# Surrogate-model predictions for materials that may not exist (not first-principles results)

ML-HSE06 + SOC run on Hg0.125Zn0.375Cd0.5S0.4375Se0.5625/AlAs0.4375Sb0.5625 on InP(001) (remark: this method failed a lab check) finished: valence band discontinuity ΔEv (positive if higher in the first layer) = -1.09 eV
ML-HSE06 + SOC run on interface of InxGa1−xN (x = 0.0625) with In0.3125Al0.1875Ga0.5N (substrate: Al0.5625Ga0.4375N(10−10)) (remark: this method failed a lab check) finished: valence band discontinuity ΔEv (positive if higher in the first layer) = -0.13 eV
ML-HSE06 + SOC run on interface of MgxZn1−xO (x = 0.1875) with In0.1875Al0.4375Ga0.375N (substrate: ZnO(0001)) (remark: this method failed a lab check) finished: valence band discontinuity ΔEv (positive if higher in the first layer) = 0.01 eV
ML-HSE06 + SOC run on GaAs0.4375P0.5625/Al0.125Ga0.875As0.375Sb0.625 on GaSb(001) (remark: this method failed a lab check) finished: valence band discontinuity ΔEv (positive if higher in the first layer) = -0.20 eV
ML-HSE06 + SOC run on interface of gallium arsenide with In0.5625Ga0.4375As0.3125P0.6875 (substrate: GaAs(001)) (remark: this method failed a lab check) finished: valence band discontinuity ΔEv (positive if higher in the first layer) = 0.20 eV
ML-HSE06 + SOC run on Si0.75Ge0.25/Si on ZnSe(001) (remark: this method failed a lab check) finished: valence band discontinuity ΔEv (positive if higher in the first layer) = 0.14 eV
ML-HSE06 + SOC run on interface of GaP1−xSbx (x = 0.0625) with InxGa1−xP (x = 0.5625) (substrate: Zn0.6875Cd0.3125S(001)) (remark: this method failed a lab check) finished: valence band discontinuity ΔEv (positive if higher in the first layer) = 0.11 eV
ML-HSE06 + SOC run on GaSb/In0.4375Al0.5625As on GaSb(001) (remark: this method failed a lab check) finished: valence band discontinuity ΔEv (positive if higher in the first layer) = 0.70 eV
ML-HSE06 + SOC run on interface of indium arsenide with Al0.0625Ga0.9375As0.8125P0.1875 (substrate: GaAs(001)) (remark: this method failed a lab check) finished: valence band discontinuity ΔEv (positive if higher in the first layer) = 0.44 eV
ML-HSE06 + SOC run on interface of Zn0.25Cd0.75S0.5Te0.5 with gallium antimonide (substrate: InP(001)) (remark: this method failed a lab check) finished: valence band discontinuity ΔEv (positive if higher in the first layer) = -1.21 eV
ML-HSE06 + SOC run on AlAs0.0625Sb0.9375/Al0.0625Ga0.9375Sb on Al0.1875Ga0.8125Sb(001) (remark: this method failed a lab check) finished: valence band discontinuity ΔEv (positive if higher in the first layer) = -0.46 eV
ML-HSE06 + SOC run on interface of InxAl1−xAs (x = 0.125) with aluminum phosphide (substrate: AlAs0.1875P0.8125(001)) (remark: this method failed a lab check) finished: valence band discontinuity ΔEv (positive if higher in the first layer) = 0.79 eV
ML-HSE06 + SOC run on interface of indium arsenide with AlxIn1−xP (x = 0.125) (substrate: InP(110)) (remark: this method failed a lab check) finished: valence band discontinuity ΔEv (positive if higher in the first layer) = 0.68 eV
ML-HSE06 + SOC run on interface of InxGa1−xN (x = 0.375) with MgxZn1−xO (x = 0.375) (substrate: ZnO(0001)) (remark: this method failed a lab check) finished: valence band discontinuity ΔEv (positive if higher in the first layer) = 0.62 eV
ML-HSE06 + SOC run on In0.1875Ga0.8125As/Al0.3125Ga0.6875Sb on In0.375Al0.625As(001) (remark: this method failed a lab check) finished: valence band discontinuity ΔEv (positive if higher in the first layer) = -0.72 eV
ML-HSE06 + SOC run on interface of gallium arsenide with AlAs1−xSbx (x = 0.875) (substrate: GaAs0.3125Sb0.6875(001)) (remark: this method failed a lab check) finished: valence band discontinuity ΔEv (positive if higher in the first layer) = -0.02 eV
ML-HSE06 + SOC run on interface of ZnxCd1−xSe (x = 0.375) with HgxCd1−xS (x = 0.1875) (substrate: Ge(110)) (remark: this method failed a lab check) finished: valence band discontinuity ΔEv (positive if higher in the first layer) = 0.52 eV
ML-HSE06 + SOC run on interface of Si1−xGex (x = 0.84375) with Si1−xGex (x = 0.53125) (substrate: Si(001)) (remark: this method failed a lab check) finished: valence band discontinuity ΔEv (positive if higher in the first layer) = 0.33 eV
ML-HSE06 + SOC run on interface of InxAl1−xP (x = 0.75) with InxAl1−xAs (x = 0.8125) (substrate: Si(001)) (remark: this method failed a lab check) finished: valence band discontinuity ΔEv (positive if higher in the first layer) = -0.66 eV
ML-HSE06 + SOC run on interface of AlAs1−xSbx (x = 0.1875) with In0.625Al0.125Ga0.25As (substrate: In0.4375Al0.5625P(001)) (remark: this method failed a lab check) finished: valence band discontinuity ΔEv (positive if higher in the first layer) = -0.33 eV
ML-HSE06 + SOC run on interface of InxAl1−xAs (x = 0.9375) with InAs1−xSbx (x = 0.25) (substrate: AlAs0.875Sb0.125(001)) (remark: this method failed a lab check) finished: valence band discontinuity ΔEv (positive if higher in the first layer) = -0.41 eV
ML-HSE06 + SOC run on interface of AlxGa1−xSb (x = 0.6875) with AlAs1−xSbx (x = 0.875) (substrate: GaSb(001)) (remark: this method failed a lab check) finished: valence band discontinuity ΔEv (positive if higher in the first layer) = 0.22 eV
ML-HSE06 + SOC run on In0.1875Al0.6875Ga0.125As/In0.375Al0.3125Ga0.3125P on GaAs(110) (remark: this method failed a lab check) finished: valence band discontinuity ΔEv (positive if higher in the first layer) = 0.36 eV
ML-HSE06 + SOC run on interface of In0.5Al0.125Ga0.375Sb with indium phosphide (substrate: InP(001)) (remark: this method failed a lab check) finished: valence band discontinuity ΔEv (positive if higher in the first layer) = 1.40 eV
ML-HSE06 + SOC run on interface of InAs1−xPx (x = 0.5625) with Zn0.375Mg0.625S0.1875Se0.8125 (substrate: InP(001)) (remark: this method failed a lab check) finished: valence band discontinuity ΔEv (positive if higher in the first layer) = 1.26 eV
ML-HSE06 + SOC run on In0.9375Al0.0625As0.875Sb0.125/In0.0625Ga0.9375As0.1875Sb0.8125 on GaSb(001) (remark: this method failed a lab check) finished: valence band discontinuity ΔEv (positive if higher in the first layer) = -0.43 eV
ML-HSE06 + SOC run on interface of In0.25Ga0.75As0.25P0.75 with Al0.5Ga0.5As0.375P0.625 (substrate: GaP(001)) (remark: this method failed a lab check) finished: valence band discontinuity ΔEv (positive if higher in the first layer) = 0.31 eV
ML-HSE06 + SOC run on Si0.90625Ge0.09375/Si on GaAs(110) (remark: this method failed a lab check) finished: valence band discontinuity ΔEv (positive if higher in the first layer) = 0.06 eV
ML-HSE06 + SOC run on Zn0.5Cd0.5Se/In0.5625Al0.4375As on InP(110) (remark: this method failed a lab check) finished: valence band discontinuity ΔEv (positive if higher in the first layer) = -0.72 eV
ML-HSE06 + SOC run on interface of Al0.625Ga0.375As0.0625Sb0.9375 with InxGa1−xSb (x = 0.125) (substrate: InP(001)) (remark: this method failed a lab check) finished: valence band discontinuity ΔEv (positive if higher in the first layer) = -0.37 eV
ML-HSE06 + SOC run on interface of InxGa1−xAs (x = 0.1875) with Al0.25Ga0.75As0.625P0.375 (substrate: GaAs(001)) (remark: this method failed a lab check) finished: valence band discontinuity ΔEv (positive if higher in the first layer) = 0.34 eV
ML-HSE06 + SOC run on interface of In0.0625Al0.9375As0.0625P0.9375 with germanium (substrate: GaAs0.5625P0.4375(001)) (remark: this method failed a lab check) finished: valence band discontinuity ΔEv (positive if higher in the first layer) = -1.67 eV